# Estimates from a network trained on simulations for known or invented materials (not simulated directly)

compound & space group & case & method & remark & result \\
\hline
Sc$_{4}$SiSe$_{3}$ & I4/mmm, no. 139 & (100) surface plane & ML-r²SCAN & - & surface energy γ 0.63 J/m^2 \\
amorphous GaBiO$_{x}$ (Ga:Bi = 67:33) & - & - & ML-r2SCAN+rVV10 & a learned potential made the glass & mass density (ρ) 6.51 g/cm3 \\